At the ML-DFT (r2SCAN) level, a dilute Ca dopant in Zr in P6_3/mmc shows a ΔH_sol (elemental solute reference) of 1.10 eV.